Formula; Symmetry; System; Theory; Remark; Result
AlH2O; P21; -; ML-r2SCAN; -; ε∞ (r2SCAN) 3.09
B2SeS2; I41md; -; ML-r2SCAN; without LO-TO splitting; highest optical phonon frequency at Γ 805 cm⁻¹
Ti; P63/mmc; dilute Ag solute; ML-r2SCAN; -; impurity solution energy relative to its pure element 0.43 eV
VZn3/gallium nitride (0001); -; -; ML-r²SCAN with HSE06 band edges; this method failed a lab check; φBn 0.88 eV